Approximate values from a learned model (not simulated directly)

At the ML model of a learned potential level, Se0.67Ge0.23Si0.1 glass shows a ρ_mass of 3.64 g/cm^3.
At the ML-r2SCAN+rVV10 level, a (011)-oriented orthorhombic MnGeO4 surface (space group No. 51) shows an ionization potential (IP) of 7.80 eV.
According to ML-HSE06 hybrid DFT, triclinic C30H36Cl4Mn2N6 (space group No. 2) has an estimated energy gap of 3.49 eV.
At the ML-r2SCAN+rVV10 level, the Ge–S antisite pair in cubic Ge2PdS4 (space group No. 213) (charge: 0) shows an energy cost of swapping two nearby atoms of 3.01 eV.
According to ML-r2SCAN+rVV10, a (1-10)-oriented triclinic Li3PuMg6Sn2Se11 surface (space group No. 2) has an E_surf of 0.50 J m-2.
According to ML-r2SCAN on a learned potential's paths, interstitial Sr diffusion in hexagonal Sr3Co(ON)3 (space group No. 176) (ion charge: 2, path: the easiest) has an activation barrier for hopping of 0.84 eV.
According to ML-r2SCAN+rVV10, amorphous Y62P31La7 oxide (remark: a learned potential made the glass) has a mass density ρm of 4.61 g/cm^3.
At the ML-r2SCAN+rVV10 with HSE06 band edges level, a trigonal IrGe4(0001) contact on cubic AlP(111)B, lattice match 2 (remark: this method failed a lab check) shows an n-type Schottky barrier height of 0.83 eV.
According to ML-r2SCAN+rVV10, Se0.93P0.07 glass (remark: a learned potential made the glass) has a formation energy of 0.09 eV atom⁻¹.
At the ML model of a dielectric-dependent hybrid + spin-orbit coupling level, La0.5Bi0.5ScO3/LaAl0.5In0.5O3 on Sr0.5Ca0.5HfO3(001) (remark: this method failed a lab check) shows a ΔEv (La0.5Bi0.5ScO3 relative to LaAl0.5In0.5O3) of 0.81 eV.
At the ML-r2SCAN+U and HSE06 level, Ca10Cr9S6O40 (space group P-1) shows an electronic contribution to the dielectric constant of 3.27.
According to ML-r2SCAN meta-GGA, Rh in Ta at 650 K has a free energy of solute segregation to grain boundaries of -0.60 eV.
According to ML-HSE06 hybrid DFT, triclinic C13H11CuN3O2S (space group No. 2) has an estimated energy gap of 2.97 eV.
At the ML model of the study of adsorption in HSE06 (starting from r2SCAN's structures) level, a (10-10)-oriented hexagonal ZrSn2 surface (space group No. 180) shows a DFT-HSE06 adsorption energy of atomic sulfur of -2.13 eV.
At the ML-HSE06 hybrid DFT level, rhombohedral Cs2KTlFe2O6 (space group No. 166) shows an electronic contribution to the dielectric constant of 3.87.
At the ML-DD-RSH-CAM level, a N-for-Te substitution in orthorhombic RbAgTe4 (space group No. 19) (remark: further charges may be stable) shows a (+/0) donor level above the valence band of 0.14 eV.